Output of a DFT surrogate (not first-principles results).

Task: estimate the ML-r2SCAN meta-GGA result for Ag₅F₂Se₂ (P1, triclinic).
Answer: optical reflectivity R at 650 nm 21.6 %

Q: What does ML-HSE06 + spin-orbit coupling give for an Al₀.₅In₀.₅As/In₀.₁₈₇₅Al₀.₁₈₇₅Ga₀.₆₂₅As heterostructure, pseudomorphic on GaAs₀.₇₅Sb₀.₂₅(001)?
A: The predicted Eg(In₀.₁₈₇₅Al₀.₁₈₇₅Ga₀.₆₂₅As) is 1.22 eV.

Q: What does ML-r2SCAN meta-GGA give for Ag₃Ba₂CuMg₄Pd₃ (Cm, monoclinic)?
A: The C33 is 73 GPa.

Q: What does ML-r²SCAN + spin-orbit coupling give for BrClP₂Sr₄ (P2/m, monoclinic)?
A: The conduction band spin-splitting energy is 0.0 meV.